Approximate values from a learned model for materials that may not exist

ML-r2SCAN gives Mg2MnCoGe2(011) surface [Pm] a surface formation energy of 1.10 J m-2.
ML-r2SCAN predicts that YFe2Al(0001) surface [P6_3/mmc] has a surface formation energy of 1.60 J m-2.
ML-r2SCAN+rVV10 predicts that As2O3F4(210) surface [Pcca] has a surface formation energy of 0.20 J m-2.
ML-r2SCAN gives Ge6Te9As5Rh20(010) surface [Pmm2] a surface formation energy of 0.53 J m-2.